1. tetragonal Zn5IrPt3Rh [P4/mmm]: ML-r²SCAN compressional wave velocity 4.48 km/s
2. hexagonal Mg4Ti3VN8 [P6_3/mmc]: ML-r²SCAN absolute DOS spin polarization at E_F 63.7 %
3. monoclinic TiOSe [P2_1/m]: ML-r²SCAN+rVV10 intensity reflection coefficient at 550 nm 37.6 %
4. cubic titanium cobalt antimonide [F-43m], T = 300 K: ML-r²SCAN lattice thermal conductivity at a crystallite size of 100 nm 13.7 W m-1 K-1
5. cubic SrSe3 [I-43m]: ML-r²SCAN+rVV10 shifted to the HSE06 gap n(589 nm) 3.36
6. trigonal Al35N36H3 [P3m1]: ML-r²SCAN estimated smallest direct band-gap energy E_g,dir 3.91 eV
7. monoclinic cesium zinc phosphate [P2_1]: ML-r²SCAN maximum longitudinal piezoelectric stress coefficient 0.18 C/m2
8. monoclinic Co3Sn3As4 [Pc]: ML-r²SCAN+rVV10 visible light transmittance of a 10 nm film 14.9 %
9. triclinic CdGa2OS3 [P1]: ML-HSE optical index n 2.19
10. Cs2MoO2Se2 [P21/c]: ML-r²SCAN+rVV10 and r²SCAN IR intensity summed over all modes 1665 km/mol
11. trigonal La2Pt3MgGa4 [P3]: ML-r²SCAN average sound velocity 1.88 km/s
12. film of cubic NiAl(111) on γ-Sr2GeSe4(100): ML-r²SCAN+rVV10 interfacial dipole energy 1.25 eV
13. NaErW2O8 [P2/c], at 300 K: ML-r²SCAN median v_g of heat-carrying phonons 2.08 km/s
14. monoclinic LiH3As2O7 [C2/m]: ML-r²SCAN electron density-of-states effective mass 0.54 m_e
15. Ta2CoGa3 [P63/mmc]: ML-r²SCAN elastic stiffness C44 115.6 GPa
16. rhombohedral CaNiPd2Si4 [R-3m]: ML-r²SCAN interband contribution to ε_2 at 1.5 eV 14.9